a-SiO2/a-HfO2 heterostructure with a ternary oxide interlayer of 75 cation% Y and 25 cation% Ce | ML-DFT (r2SCAN) (remark: a learned potential made the glass; this method failed a lab check; the HfO2 is largely crystalline) | ΔVt -0.442 V
a-SiO2/a-HfO2 heterostructure with a ternary oxide interlayer of 50 cation% Al and 50 cation% Bi | ML-DFT (r2SCAN) (remark: a learned potential made the glass; this method failed a lab check; the HfO2 is largely crystalline) | ΔVt -0.355 V